Estimated by a model fitted to DFT

We ran ML-HSE06 on C on the Hf sublattice adjacent to Te at a site normally held by O in monoclinic HfO2 in P21/c and found that its binding energy in the neutral charge state is 3.01 eV.